compound	symmetry	system	functional	remark	result
Mg15Ta5Zn3CrCu12W4	Cmmm	-	ML-r²SCAN	-	K0 98 GPa
Co3GaC	Pm-3m, cubic	-	ML-r²SCAN	-	K0 226 GPa
melt-quenched amorphous Ga46Si22Te32 (at.%)	-	-	ML-r2SCAN+rVV10	a learned potential made the glass	density 4.97 g/cm3
amorphous Te86Ti14 oxide	-	-	ML-r²SCAN	a learned potential made the glass	ε(0) 24.3
ZnZr2WO8	I-42m, tetragonal	-	ML-r²SCAN	-	K0 183 GPa
Ag4CdSi2S7	Cc	Co on Cd's site, in the growth that favours it most	ML-r2SCAN with HSE06 band edges	further charges may be stable	defect formation energy E^f for a mid-gap Fermi level 0.10 eV
In0.8125Ga0.1875As0.9375Sb0.0625/Al0.625Ga0.375As0.0625Sb0.9375 interface grown on InSb(110)	-	-	ML-HSE06 + SOC	this method failed a lab check	CBO (second layer relative to the first layer) 1.31 eV
cubic Y2Ti2O7(110)/cubic InP(110) interface, lattice match 3	-	-	ML-r2SCAN+rVV10 with HSE06 band edges	-	VBO (film relative to the substrate) -2.62 eV
LaZnGeO	P4/nmm, tetragonal	O diffusion via vacancies, path: the easiest	ML-r2SCAN on a learned potential's paths	-	activation energy for migration 1.34 eV
SrY2Te4	P2/m, monoclinic	temperature: 300	ML-r2SCAN+rVV10	-	average lattice thermal conductivity κL at 300 K without isotope scattering (Boltzmann transport equation, r2SCAN) 3.5 W/(m·K)
Ba4Sb2Te	I-42d, tetragonal	-	ML-r2SCAN+rVV10	-	K0 30.3 GPa
Ir(110)/1L-SnS contact	-	-	ML-r2SCAN+rVV10	-	rigid work of separation 3.60 J/m^2
RbInS2(110) surface	Pna21, orthorhombic	-	ML-r2SCAN+rVV10	-	surface energy per unit area 0.48 J/m^2
SrZrSb2	R-3m	-	ML-r2SCAN+rVV10	-	Drude plasma energy ħΩ_p 2.37 eV
La3Mn4Sn4	Immm, orthorhombic	-	ML-r²SCAN	-	Drude plasma energy ħΩ_p 1.53 eV
RbNaLiBr3	P21/m, monoclinic	-	ML-HSE06	-	predicted band gap 5.42 eV